Estimates, from a fitted model

For each compound: ML-estimated coefficient of linear thermal expansion [10⁻⁶/K]; ML-estimated highest phonon frequency [cm⁻¹]
Ca3W2N6 9.0 960
V<sub>2</sub>TeO<sub>6</sub> 11.4 890
Cs<sub>6</sub>Na<sub>2</sub>V<sub>2</sub>Te<sub>4</sub>O<sub>21</sub> 22.0 900